Surrogate-model predictions

formula & method & remark & result \\
\hline
cubic Ac(111) deposited on cubic PtSn2(111) & ML-r2SCAN+rVV10 & - & work of separation (WoS) 1.93 J m-2 \\
hexagonal LaGa2(0001) deposited on hexagonal Os(0001) & ML-r2SCAN+rVV10 & - & work of separation (WoS) 3.7 J m-2 \\
TiSi(210) covered by Au(001) & ML-r2SCAN+rVV10 & this method has passed no lab check, and failed one on pairs that react & interfacial cleavage energy 2.48 J m-2 \\
tetragonal Ta3B2(100) deposited on hexagonal Zn(0001) & ML-r2SCAN+rVV10 & - & work of separation (WoS) 3.07 J m-2 \\
rhombohedral Ti8C5(01-12) deposited on cubic CuI(110) & ML-r2SCAN+rVV10 & this method failed a lab check: work of separation & work of separation (WoS) 1.58 J m-2 \\
cubic LiI(110) deposited on tetragonal Pb2ZrTiO6(100) [perovskite (110)] & ML-r2SCAN+rVV10 & - & work of separation (WoS) 0.83 J m-2 \\
tetragonal In(110) deposited on rhombohedral Bi(01-12) & ML-r2SCAN+rVV10 & - & work of separation (WoS) 0.81 J m-2 \\
hexagonal TaSi2(10-10) deposited on cubic ZnAl2O4(110) & ML-r2SCAN+rVV10 & this method failed a lab check: work of separation & work of separation (WoS) 2 J m-2 \\
hexagonal Zr2InN(0001) deposited on tetragonal Fe2B(101) & ML-r2SCAN+rVV10 & - & work of separation (WoS) 4.4 J m-2 \\
orthorhombic Nb3B4(001) deposited on cubic ScAl3(100) & ML-r2SCAN+rVV10 & - & work of separation (WoS) 3.45 J m-2 \\
cubic TbMg(100) deposited on hexagonal Re(10-11) & ML-r2SCAN+rVV10 & - & work of separation (WoS) 3.72 J m-2 \\
rhombohedral Y2C(0001) deposited on cubic HoHg(100) & ML-r2SCAN+rVV10 & - & work of separation (WoS) 2.35 J m-2 \\
Pnma CaZrO3(001) on Fm-3m NaCl(100) & ML-r2SCAN+rVV10 & - & work of separation (WoS) 0.48 J m-2 \\
Ni(111) on NaTaO3(010) (orthorhombic perovskite structure) & ML-r2SCAN+rVV10 & this method failed a lab check: a work of adhesion's change between two substrates & interfacial cleavage energy 0.8 J m-2 \\
cubic LuRh2(111) deposited on cubic Cu3Au(111) & ML-r2SCAN+rVV10 & - & work of separation (WoS) 3.57 J m-2 \\
orthorhombic CrB(010) deposited on cubic Cr3Si(100) & ML-r2SCAN+rVV10 & - & work of separation (WoS) 5.25 J m-2 \\
P6/mmm VB2(10-12) on Fd-3m LaMg2(111) & ML-r2SCAN+rVV10 & - & work of separation (WoS) 3.17 J m-2 \\
cubic MgAg(111) deposited on hexagonal Pt2B(0001) & ML-r2SCAN+rVV10 & - & work of separation (WoS) 3.14 J m-2 \\
Fm-3m Al(100) on P63/mmc Zn(0001) & ML-r2SCAN+rVV10 & - & work of separation (WoS) 1.37 J m-2 \\
orthorhombic NiB(111) deposited on hexagonal WC(10-11) & ML-r2SCAN+rVV10 & - & work of separation (WoS) 4.38 J m-2 \\
orthorhombic Y3Ge4(001) deposited on hexagonal Ta2GaC(0001) & ML-r2SCAN+rVV10 & - & work of separation (WoS) 3.67 J m-2 \\
hexagonal Sr(10-10) deposited on tetragonal MoSi2(001) & ML-r2SCAN+rVV10 & - & work of separation (WoS) 2.2 J m-2 \\
Fm-3m NiSi2(110) on Fm-3m Au(100) & ML-r2SCAN+rVV10 & - & work of separation (WoS) 2.41 J m-2 \\
cubic Cu3Au(110) deposited on cubic NbN(100) & ML-r2SCAN+rVV10 & - & work of separation (WoS) 2 J m-2 \\
P21/m Nb2Se3(10-1) on Fm-3m Rb2O(100) & ML-r2SCAN+rVV10 & this method failed a lab check: work of separation & work of separation (WoS) 0.46 J m-2 \\
cubic Cu3TaS4(110) deposited on orthorhombic PtO2(100) & ML-r2SCAN+rVV10 & - & work of separation (WoS) 1.73 J m-2 \\
cubic LaNi2(110) deposited on tetragonal Ni3P(100) & ML-r2SCAN+rVV10 & - & work of separation (WoS) 3.03 J m-2 \\
C2/c Pd5B2(100) on Fm-3m KH(110) & ML-r2SCAN+rVV10 & this method failed a lab check: work of separation & work of separation (WoS) 1.44 J m-2 \\
cubic TmAu(110) deposited on hexagonal Pt2Ge(10-10) & ML-r2SCAN+rVV10 & - & work of separation (WoS) 3.4 J m-2 \\
P4/nmm ZrS(001) on Im-3m Na(110) & ML-r2SCAN+rVV10 & - & work of separation (WoS) 0.54 J m-2 \\
cubic Rb2SnCl6(111) deposited on tetragonal HfO2(101) & ML-r2SCAN+rVV10 & - & work of separation (WoS) 0.45 J m-2 \\
tetragonal Mo2N(001) deposited on cubic RuAl(110) & ML-r2SCAN+rVV10 & - & work of separation (WoS) 3.92 J m-2 \\